# Predictions of a model fitted to DFT for materials that may not exist (not simulated directly)

| compound | symmetry | functional | estimated fundamental gap including spin–orbit effects [eV] |
|---|---|---|---|
| AuPdCoHf | F4̄3m, #216 | ML-r²SCAN | 0.00 |